Approximate values: calculated results with some random noise added.

We report the approximate r2SCAN (VASP, unrelaxed) electron barrier height shift for As for Si in the film (site 1, with 6 Ti and 2 Si as neighbours) at a contact of amorphous Ti0.50Si0.50 on Si, sample 11 as 0.0 eV.
The approximate HSE data give the E_m (3D) for vacancy-assisted diffusion of substitutional B on Ge sites in germanium (Fd-3m, diamond-cubic, -1 charge state) (remark: At the lowest form or the saddle a carrier is only weakly bound, and spreads over much of the supercell) as about 2.46 eV.
The approximate HSE06 + SOC conduction band discontinuity ΔE_c (positive if higher in Zn0.1875Mg0.8125S) for the junction between ZnS1−xTex (x = 0.375) and ZnxMg1−xS (x = 0.1875) on a (001) GaAs substrate is 0.15 eV.
Estimated conduction band discontinuity ΔE_c (positive if higher in GaAs) for the junction between HgxZn1−xS (x = 0.5) and GaAs on a (110) GaAs substrate (remark: this method failed a lab check: barrier for electrons) (approximate HSE06 + SOC): about 0.8 eV.
With exchange and correlation described by approximate HSE, the (2-/0) CTL below the CBM for the Be-H pair (Be_Ga–H_i) in gallium antimonide-I (remark: at or just beyond a band edge in HSE06) is 0.30 eV.
